ML-r²SCAN gives a (1 1 2)-oriented Li6Te surface in I4/mmm a γ_surf of 0.4 J m-2.

ML-r2SCAN+rVV10 gives a (1 1 -1)-oriented Cs2CeCu2Se4 surface in C2/m a γ_surf of 0.4 J m-2.

ML-r²SCAN gives a (0 0 1)-oriented CaMgTe5PdPb3 surface in P-1 a γ_surf of 0.2 J m-2.

ML-r²SCAN gives a (01-15)-oriented Cu2ZrI6 surface in R-3 a γ_surf of 0.1 J m-2.